- monoclinic Y2Si2O7 (space group P2_1/c, #14), Ti_{Y} center: ML-hybrid DFT (HSE06) (remark: further charges may be stable) transition level below conduction band (0/-1) 1.22 eV
- orthorhombic InBaLiS3 (space group Cmcm, #63): ML-r2SCAN+rVV10 elastic constant (C13) 30 GPa
- trigonal AlCaGe3 (space group P-3m1, #164): ML-DFT (r2SCAN) Debye temperature 350 K
- orthorhombic Pt2Ni3Cu6Al6Ca (space group Immm, #71): ML-DFT (r2SCAN) daylight through a 10 nm film 29.7 %
- Ca3O7B2 (space group P63/m): ML-DFT (r2SCAN) volume 12.2 Å³/atom
- Sr6AlRu2O12 (space group C2/m): ML-DFT (r2SCAN) rms Fermi velocity 1.88 ×10⁵ m/s
- NbV3Si4 (space group P4/mmm): ML-DFT (r2SCAN) (remark: probably metallic, and in good metals electrons carry most of the heat) minimum lattice thermal conductivity 1.71 W/(m K)
- orthorhombic FeTa4Sc3B12 (space group Cmcm, #63): ML-DFT (r2SCAN) resistivity times mean free path 26.0 ×10⁻¹⁶ Ω m²
- monoclinic Sb8Zn4In (space group C2/m, #12): ML-DFT (r2SCAN) daylight through a 10 nm film 19.6 %
- orthorhombic Ti3As2S (space group Immm, #71): ML-DFT (r2SCAN) vibrational free energy (50 K) 38.5 meV/atom
- (100)-oriented cubic HfNiF6 surface (space group Fm-3m, #225): ML-DFT (r2SCAN) predicted gap at face 4.62 eV
- Dy3Sn7Se9 (space group Immm): ML-DFT (r2SCAN) interband ε2 (2 eV) 17.9
- La3ScTe4 (space group Cmmm): ML-r2SCAN+rVV10 hydrostatic bulk modulus 63 GPa
- tetragonal La3Ti8SiSn2 (space group I4/mcm, #140): ML-r2SCAN+rVV10 interband ε2 (1.25 eV) 30.1
- trigonal NdLi2CsAs2 (space group P-3m1, #164): ML-DFT (r2SCAN) (remark: 4f levels left out) predicted gap slope with log volume 1.59 eV
- orthorhombic Y4O4S3 (space group Amm2, #38): ML-r2SCAN shifted to the HSE06 gap predicted onset above band gap 0.545 eV